Estimated by a model fitted to DFT

When cubic LaTe(100)/α-Ti₃AlC₂(0001) is calculated with surrogate r2SCAN+rVV10, the work of interfacial separation is 1.92 J m-2. When Pnnm PtGe2(110) on I4/mmm In(110) is calculated with surrogate r2SCAN+rVV10, the work of interfacial separation is 1.24 J m-2.